I4/mmm TiAl3(001) on Pna21 ZnSiN2(120), fit 2 / ML-r2SCAN+rVV10 with HSE06 band edges (remark: this method failed a lab check) / φ_Bn 2.04 eV
crystalline Nb3HfC4 on amorphous ZrO2 / ML-r²SCAN (remark: a learned potential made the glass; this method failed a lab check) / eWF 4.00 eV
Ta3TcMo2N6 (P63/mmc) / ML-r²SCAN / heat of formation -0.86 eV/atom
In0.625Ga0.375As0.25P0.75/AlAs0.3125P0.1875Sb0.5 on GaAs0.6875Sb0.3125(001) / ML-HSE06 + SOC (remark: this method failed a lab check) / valence band offset (In0.625Ga0.375As0.25P0.75 relative to AlAs0.3125P0.1875Sb0.5) -0.31 eV